| compound | symmetry | method | surface energy σ [J m-2] |
|---|---|---|---|
| Sb3Pt5B(11-20) surface | P-62m | ML-r²SCAN | 0.53 |